Machine-learning estimates, not calculations

{"formula": "Pnma PdSi(111) on P-6m2 WC(10-10)", "xc": "ML-predicted r2SCAN+rVV10", "W_sep [J/m²]": 3.1}
{"formula": "tetragonal YSi2 (001) with a body-centered cubic W (111) overlayer", "xc": "ML-predicted r2SCAN+rVV10", "W_sep [J/m²]": 4.3}
{"formula": "RbNdS2 (10-14) with a Hf (0001) overlayer", "xc": "ML-predicted r2SCAN+rVV10", "remark": "this method failed a lab check: work of separation", "W_sep [J/m²]": 1.2}
{"formula": "LaAsTe (001) with a LaGa2 (10-11) overlayer", "xc": "ML-predicted r2SCAN+rVV10", "remark": "this method failed a lab check: work of separation", "W_sep [J/m²]": 1.2}
{"formula": "As2Se3 (010) with a LuRh2 (110) overlayer", "xc": "ML-predicted r2SCAN+rVV10", "remark": "this method failed a lab check: work of separation", "W_sep [J/m²]": 2.1}
{"formula": "Li (110) with a Mo5Si3 (101) overlayer", "xc": "ML-predicted r2SCAN+rVV10", "W_sep [J/m²]": 2.2}
{"formula": "WS2 (0001) with an YPt2 (111) overlayer", "xc": "ML-predicted r2SCAN+rVV10", "remark": "this method failed a lab check: work of separation", "W_sep [J/m²]": 1.4}
{"formula": "Na (100) with a TiSi2 (010) [Fddd] overlayer", "xc": "ML-predicted r2SCAN+rVV10", "W_sep [J/m²]": 1.2}
{"formula": "Ca2ZnN2 (001) with a Pa (101) overlayer", "xc": "ML-predicted r2SCAN+rVV10", "remark": "this method failed a lab check: work of separation", "W_sep [J/m²]": 3.2}
{"formula": "zinc-blende BN (100) with a Pb (100) overlayer", "xc": "ML-predicted r2SCAN+rVV10", "remark": "this method failed a lab check: work of separation", "W_sep [J/m²]": 0.9}
{"formula": "LaRu2 (111) with a Mo (100) overlayer", "xc": "ML-predicted r2SCAN+rVV10", "W_sep [J/m²]": 3.6}
{"formula": "Si (100) with a NbB2 (11-20) overlayer", "xc": "ML-predicted r2SCAN+rVV10", "remark": "this method failed a lab check: work of separation", "W_sep [J/m²]": 2.6}
{"formula": "Hf3Ge2 (100) with a HfN (100) overlayer", "xc": "ML-predicted r2SCAN+rVV10", "W_sep [J/m²]": 2.7}
{"formula": "Os (0001) with an YZn (110) overlayer", "xc": "ML-predicted r2SCAN+rVV10", "W_sep [J/m²]": 3.9}
{"formula": "lithiophosphate-type Li3PO4 (110) with a Pd (001) overlayer", "xc": "ML-predicted r2SCAN+rVV10", "remark": "this method failed a lab check: a work of adhesion's change between two substrates", "W_sep [J/m²]": 0.6}
{"formula": "TiSe (10-10) with an Ac (111) overlayer", "xc": "ML-predicted r2SCAN+rVV10", "W_sep [J/m²]": 1.7}
{"formula": "PbF2 (111) with a CaMg2N2 (0001) overlayer", "xc": "ML-predicted r2SCAN+rVV10", "W_sep [J/m²]": 0.8}
{"formula": "AlAs (110) with a KAuO2 (010) overlayer", "xc": "ML-predicted r2SCAN+rVV10", "W_sep [J/m²]": 0.4}
{"formula": "PbTi3O7 (001) with a MgPSe3 (0001) overlayer", "xc": "ML-predicted r2SCAN+rVV10", "W_sep [J/m²]": 0.4}
{"formula": "LiBr (100) with a Sr3BiN (110) overlayer", "xc": "ML-predicted r2SCAN+rVV10", "W_sep [J/m²]": 0.4}
{"formula": "P63/mmc Hf(10-10) on Fm-3m RbF(100)", "xc": "ML-predicted r2SCAN+rVV10", "remark": "this method failed a lab check: work of separation", "W_sep [J/m²]": 1}
{"formula": "Pm-3n Nb3Au(100) on Pmc21 AlGaN2(100) [wurtzite (11-20)]", "xc": "ML-predicted r2SCAN+rVV10", "remark": "this method failed a lab check: work of separation", "W_sep [J/m²]": 3.4}
{"formula": "YbIn (110) with a CuAl (11-2) overlayer", "xc": "ML-predicted r2SCAN+rVV10", "W_sep [J/m²]": 2.1}
{"formula": "NbRuSb (100) with a CuAu (001) overlayer", "xc": "ML-predicted r2SCAN+rVV10", "remark": "this method failed a lab check: work of separation", "W_sep [J/m²]": 2.9}
{"formula": "SrMg (110) with an A15 W (110) overlayer", "xc": "ML-predicted r2SCAN+rVV10", "W_sep [J/m²]": 2.5}
{"formula": "TiAl-terminated antiperovskite-type Ti3AlC (111) with a Ce (111) overlayer", "xc": "ML-predicted r2SCAN+rVV10", "remark": "this method has passed no lab check, and failed one on pairs that react", "W_sep [J/m²]": 2.8}
{"formula": "P-3m1 Sc2C(0001) on Pnnm InS(010)", "xc": "ML-predicted r2SCAN+rVV10", "remark": "this method failed a lab check: work of separation", "W_sep [J/m²]": 3.3}
{"formula": "zinc-blende BN (110) with a Ni3Si (110) overlayer", "xc": "ML-predicted r2SCAN+rVV10", "remark": "this method failed a lab check: work of separation", "W_sep [J/m²]": 2.7}
{"formula": "Y(0001) on Hf-ended SrHfO3(010) (orthorhombic perovskite structure)", "xc": "ML-predicted r2SCAN+rVV10", "remark": "this method failed a lab check: a work of adhesion's change between two substrates", "W_sep [J/m²]": 2}
{"formula": "Im-3m Fe(100) on Pm-3m TiRu(100)", "xc": "ML-predicted r2SCAN+rVV10", "W_sep [J/m²]": 4.4}
{"formula": "rock salt-type ZrN (110) with a V (110) overlayer", "xc": "ML-predicted r2SCAN+rVV10", "remark": "this method has passed no lab check, and failed one on pairs that react", "W_sep [J/m²]": 4.2}
{"formula": "LaCuOSe (102) with a Bi2OS2 (001) overlayer", "xc": "ML-predicted r2SCAN+rVV10", "W_sep [J/m²]": 0.7}